# Machine-learning estimates for possibly hypothetical materials (not calculations)

Within ML-r²SCAN, Rb2ZnZr2O6 [Ama2] (remark: without LO-TO splitting) is found to have a highest zone-center phonon frequency of 729 cm-1. the calcium scandium hafnium nitride CaSc2HfN4 [#42] was studied in ML-r²SCAN (remark: without LO-TO splitting), where its highest zone-center phonon frequency equals 644 cm-1. Within ML-r²SCAN, the calcium gallium sulfide CaGa4S7 [#31] (remark: without LO-TO splitting) is found to have a highest zone-center phonon frequency of 416 cm-1. Within ML-r²SCAN+rVV10, C4H8MnN2O6 [#14] (remark: without LO-TO splitting) is found to have a highest zone-center phonon frequency of 3495 cm-1. Within ML-r²SCAN, FeIr [P4/mmm] (remark: without LO-TO splitting) is found to have a highest zone-center phonon frequency of 233 cm-1. the Tm-Zn-Ga compound TmZnGa [#186] was studied in ML-r²SCAN (remark: without LO-TO splitting), where its highest zone-center phonon frequency equals 221 cm-1. Within ML-HSE06, Al1 Cd1 Sb1 Te1 [#21] (remark: without LO-TO splitting) is found to have a highest zone-center phonon frequency of 326 cm-1. Within ML-PBE0, Ac1 Lu1 O6 Ra1 Ti1 [#216] (remark: without LO-TO splitting) is found to have a highest zone-center phonon frequency of 759 cm-1. Cr3Ge [Pm-3m] was studied in ML-r²SCAN (remark: without LO-TO splitting), where its highest zone-center phonon frequency equals 270 cm-1. Within ML-r²SCAN+rVV10, Cs8 S1 Sb2 [#71] (remark: without LO-TO splitting) is found to have a highest zone-center phonon frequency of 159 cm-1. Within ML-r²SCAN, the Ti-Ir-Cu-Sn compound TiIrCuSn [#216] (remark: without LO-TO splitting) is found to have a highest zone-center phonon frequency of 225 cm-1. MgS3 [P21/m] was studied in ML-r²SCAN+rVV10 (remark: without LO-TO splitting), where its highest zone-center phonon frequency equals 532 cm-1. SrSe2 [I4/mcm] was studied in ML-r²SCAN+rVV10 (remark: without LO-TO splitting), where its highest zone-center phonon frequency equals 257 cm-1. Within ML-r²SCAN+U, Tl2V3O9 [P21] (remark: without LO-TO splitting) is found to have a highest zone-center phonon frequency of 999 cm-1. Within ML-r²SCAN, the scandium indium sulfide ScInS5 [#14] (remark: without LO-TO splitting) is found to have a highest zone-center phonon frequency of 496 cm-1. Nb1 O8 P2 Sn1 [#12] was studied in ML-r²SCAN (remark: without LO-TO splitting), where its highest zone-center phonon frequency equals 1186 cm-1.